Estimates, from a fitted model

Example 2.3. In2SnGe2S8 has an ML-estimated band gap of 2.2 eV.